Surrogate-model predictions

Formula & System & Theory & Remark & Transition level below conduction band (+3/+2) [eV] \\
\hline
monoclinic HfO2 & Cu_i-Na_i complex & surrogate HSE06 & shallow levels aren't counted & 3.57 \\